Machine-learning estimates, not calculations

At the ML-estimated r2SCAN+rVV10 level, hexagonal Co(10-11)/cubic ZrRh3(100) shows a work per unit area to separate the interface into two free surfaces of 4.2 J/m2.

At the ML-estimated r2SCAN+rVV10 level, orthorhombic Cu2GeTe3(010)/cubic HfMo2(110) shows a work per unit area to separate the interface into two free surfaces of 2.9 J/m2.

According to ML-estimated r2SCAN+rVV10, a Pd(001)/ReB2(11−20) (rhenium diboride type) stack (remark: this method has passed no lab check, and failed one on pairs that react) has a reversible work per unit area to separate the interface into two free surfaces of 4.7 J/m2.

According to ML-estimated r2SCAN+rVV10, tetragonal Ta2Si(101)/cubic HfN(100) has a work per unit area to separate the interface into two free surfaces of 3.2 J/m2.

At the ML-estimated r2SCAN+rVV10 level, Fe(110) on BeO(10−10) (wurtzite structure) (remark: this method failed a lab check: a work of adhesion's change between two substrates) shows a reversible work per unit area to separate the interface into two free surfaces of 1.5 J/m2.

According to ML-estimated r2SCAN+rVV10, a Nb(110)/ZnO(10−10) (wurtzite type) stack (remark: this method failed a lab check: a work of adhesion's change between two substrates) has a reversible work per unit area to separate the interface into two free surfaces of 2.6 J/m2.

According to ML-estimated r2SCAN+rVV10, cubic Au(110)/tetragonal LaCuOSe(100) (remark: this method failed a lab check: work of separation) has a work per unit area to separate the interface into two free surfaces of 1.2 J/m2.

According to ML-estimated r2SCAN+rVV10, cubic AcH2(110)/rhombohedral Ga2O3(0001) (remark: this method failed a lab check: work of separation) has a work per unit area to separate the interface into two free surfaces of 2.1 J/m2.

At the ML-estimated r2SCAN+rVV10 level, I4/mcm CoSn2(110) on C2/m Y2Si2O7(010) (remark: this method failed a lab check: work of separation) shows a work per unit area to separate the interface into two free surfaces of 0.9 J/m2.

According to ML-estimated r2SCAN+rVV10, P213 PdGa(100) on P42/nmc ZrO2(001) (remark: this method failed a lab check: work of separation) has a work per unit area to separate the interface into two free surfaces of 1 J/m2.

At the ML-estimated r2SCAN+rVV10 level, cubic YB12(110)/cubic CdSe(110) (remark: this method failed a lab check: work of separation) shows a work per unit area to separate the interface into two free surfaces of 1.3 J/m2.

According to ML-estimated r2SCAN+rVV10, trigonal HfTe2(0001)/cubic Na2Se(111) (remark: this method failed a lab check: work of separation) has a work per unit area to separate the interface into two free surfaces of 0.3 J/m2.

At the ML-estimated r2SCAN+rVV10 level, Im-3m Nb(110) on Pmn21 Cu2ZnSiS4(010) (remark: this method failed a lab check: work of separation) shows a work per unit area to separate the interface into two free surfaces of 2 J/m2.

At the ML-estimated r2SCAN+rVV10 level, cubic TbHg(100)/tetragonal NbRu(101) shows a work per unit area to separate the interface into two free surfaces of 3.2 J/m2.

At the ML-estimated r2SCAN+rVV10 level, Sn(100) on YSi(010) (CrB structure) (remark: this method has passed no lab check, and failed one on pairs that react) shows a reversible work per unit area to separate the interface into two free surfaces of 1.8 J/m2.

At the ML-estimated r2SCAN+rVV10 level, monoclinic NbSe3(001)/cubic GaSb(110) (remark: this method failed a lab check: work of separation) shows a work per unit area to separate the interface into two free surfaces of 0.4 J/m2.

According to ML-estimated r2SCAN+rVV10, Ti(0001) on Ta3N5(110) (pseudobrookite structure) (remark: this method failed its lab check) has a reversible work per unit area to separate the interface into two free surfaces of 4.1 J/m2.

At the ML-estimated r2SCAN+rVV10 level, cubic Ra(110)/cubic ZrMo2(110) shows a work per unit area to separate the interface into two free surfaces of 1.7 J/m2.

According to ML-estimated r2SCAN+rVV10, tetragonal CuAl2(101)/hexagonal TiSe(10-10) has a work per unit area to separate the interface into two free surfaces of 1.2 J/m2.

According to ML-estimated r2SCAN+rVV10, tetragonal MoSi2(101)/tetragonal Mg2NF(101) (remark: this method failed a lab check: work of separation) has a work per unit area to separate the interface into two free surfaces of 1 J/m2.

At the ML-estimated r2SCAN+rVV10 level, cubic SrO(100)/orthorhombic OsP2(101) shows a work per unit area to separate the interface into two free surfaces of 1 J/m2.

According to ML-estimated r2SCAN+rVV10, rhombohedral Ti5Al2C3(0001)/hexagonal Tm(10-11) has a work per unit area to separate the interface into two free surfaces of 3 J/m2.

According to ML-estimated r2SCAN+rVV10, trigonal BaMg2As2(10-11)/orthorhombic YAlO3(001) has a work per unit area to separate the interface into two free surfaces of 1.1 J/m2.

At the ML-estimated r2SCAN+rVV10 level, rhombohedral Ni3S2(01-12)/cubic Rb2Se(111) (remark: this method failed a lab check: work of separation) shows a work per unit area to separate the interface into two free surfaces of 0.8 J/m2.